Surrogate-model predictions

| Compound | Theory | Remark | Result |
|---|---|---|---|
| orthorhombic Nb2C(100)/orthorhombic Sr2Si(100) interface | estimated r2SCAN+rVV10 | this method failed a lab check: work of separation | ideal work of separation (W_sep) 1.94 J/m² |
| K(110) on top of NbB(111) | estimated r2SCAN+rVV10 | this method has passed no lab check, and failed one on pairs that react | separation work 0.98 J/m² |